Formula; Symmetry; Method; Remark; Result
Ca(111)/MoB(110) (α-MoB type) interface; -; ML-r2SCAN+rVV10; this method failed a lab check; work of separation 2.39 J/m²
Ca4MgAgSi2(1 1 2); I4/mcm, tetragonal; ML-r2SCAN; -; work function 2.64 eV